Estimates, from a fitted model

ML-estimated forbidden gap [eV]:
Li0.95Ag0.05AlB14 (space group Imma) = 1.73
La2SnS5 (lanthanum tin sulfide) = 1.50
CsDy2Br7 (cesium dysprosium bromide) = 4.92
Rb4Fe3CuSb2Cl18 = 2.09
ordered CrI3Br0.5Cl0.5 = 0.92
K2InV0.4P1.6S7 (space group C2/m, #12) = 1.80
SrNd2Te4 = 1.44
NaSn0.9Ge0.1Sb = 0.46
H2Ta4O11 = 4.03
Ti0.97Ru0.03CoSb (titanium ruthenium cobalt antimonide) = 0.95
CaTi2(PO5)2 = 3.32
Li0.85Si2C0.15N3 = 6.06
Ta0.75Nb0.25BO4 = 4.50
Cd3ScTe4.5Se0.5 = 1.28
Hf0.92Si0.08Se3 = 1.10
BaGa2SnS6 (barium gallium tin sulfide) = 2.88
Pb3GaS4Cl (space group Pnma, #62) = 2.01
KGa0.5Dy1.5Cl7 (potassium gallium dysprosium chloride) = 5.47
CuSbSe3Sr = 1.43
CuAl0.57Ga0.43O2 = 2.91
Na2Cd(PdSe3)2 = 1.26
SrFCl0.65Br0.35 = 7.32
ZnSe0.4O0.6 = 2.30
Sr0.3Ba0.7CuOF = 3.00